Machine-learning estimates, not calculations

crystal, symmetry, system, functional, remark, charge-state transition level (+4/+6) under the CBM [eV]
monoclinic HfO2, P21/c, Si on O's site next to interstitial O, ML-predicted DFT-HSE06, shallow levels aren't counted, 4.89